Within ML-r2SCAN shifted to the HSE06 gap, K4RhF7 (C2/m) is found to have a refractive index at 589 nm of 1.49.

Within ML-r2SCAN+rVV10 shifted to the HSE06 gap, O8H23Cl2N3V (Cc) is found to have a refractive index at 589 nm of 1.57.

Within ML-r2SCAN shifted to the HSE06 gap, HgBe5I12 (C2) is found to have a refractive index at 589 nm of 2.09.

Within ML-r2SCAN shifted to the HSE06 gap, Cs2KBr3O9 (R3m) is found to have a refractive index at 589 nm of 1.73.

LaBiOTe2 (P4/nmm) was studied in ML-r2SCAN+rVV10 shifted to the HSE06 gap, where its refractive index at 589 nm equals 2.95.

Within ML-r2SCAN shifted to the HSE06 gap, Sc2Si4CN6 (P2_1/c) is found to have a refractive index at 589 nm of 2.38.

Within ML-r2SCAN shifted to the HSE06 gap, Li2BiIO6 (P2_1/c) is found to have a refractive index at 589 nm of 2.15.

Within ML-r2SCAN shifted to the HSE06 gap, Cs2RbK6P3 (P-3m1) is found to have a refractive index at 589 nm of 2.99.